Rough figures, taken from calculations and perturbed at random.

Modelling the (Au_Si–P_Si) defect complex in Si-I (remark: at or just beyond a band edge in HSE06) with approximate r²SCAN, one finds that the transition level above valence band (-1/-2) is about 1.1 eV.
The table lists the approximate HSE binding energy (positive if they attract) (between neutral defects) for Ga on Zn's site next to interstitial H in wurtzite ZnO (P63mc) as -0.84 eV.
Q: What is the approximate HSE binding energy (positive if they attract) (Fermi level at mid-gap) for the (F_O–Ti_Hf) defect complex in ferroelectric orthorhombic HfO₂? A: about 0.26 eV.
The approximate r²SCAN data give the energy relative to the main interface site (in place of Si, in the interior of Si) for substitutional Se on Ge or Si sites at the Ge/Si(111) interface (sheet concentration of 1.95×10¹⁴ atoms/cm²) as -0.05 eV.
System: the (Al_Hf–Si_Hf) defect complex in ordered Hf₀.₅Zr₀.₅O₂ (#7, alloy in an ordered configuration); functional: approximate HSE; binding energy (positive if they attract) (between neutral defects): 0.7 eV.
With approximate r2SCAN+rVV10, the work of separation for the P6₃/mmc MoSe₂ (0001)/Fd-3m ZnGa₂O₄ (111) interface is about 0.57 J/m².
The entry for nitrogen occupying Ge or Si lattice sites at the interface of Si₀.₇₅Ge₀.₂₅ on (001)-oriented silicon (sheet concentration of 1.69×10¹⁴ atoms/cm²) (remark: another sort of site lies lower; the alloy is an ordered stand-in; a nearly equal site gives another shift) records the approximate r²SCAN energy relative to the main interface site (in place of Ge, in the second atomic layer of Si0.75Ge0.25) as about 0.02 eV.
The unrelaxed work of separation obtained with approximate r2SCAN+rVV10 for 1L ZrS₂ in contact with HfN (100) is 2.28 J/m².
According to approximate HSE, the binding energy (positive if they attract) (Fermi level at the conduction band's bottom) for the (C_Si–O_C) defect complex in beta-SiC equals 2.47 eV.
Result for Ga replacing Al or In at the interface of In₀.₅Al₀.₅As grown on InP(001) (sheet concentration of 0.72×10¹⁴ atoms/cm²), approximate r²SCAN level, segregation energy (from the interior of In0.5Al0.5As): about -0.12 eV.
The approximate HSE data give the partition energy (inside Si0.5Ge0.5 less inside Ge) for Li in an interfacial interstitial site of the Si₀.₅Ge₀.₅/Ge(001) heterostructure (sheet concentration of 1.55×10¹⁴ atoms/cm²) (remark: the alloy is an ordered stand-in) as -0.13 eV.
For the electron barrier from the lower sheet into the upper of Cu2WS4 on MoTe2, approximate r2SCAN+rVV10 with HSE06 band edges yields -0.2 eV.
For the transition level above valence band (-2/-3) for v_Ga in CuAu-I ordered In₀.₅Ga₀.₅As (#115, alloy in an ordered configuration) (remark: v_Ga can rearrange into a lower defect), the approximate r²SCAN value is about 0.40 eV.
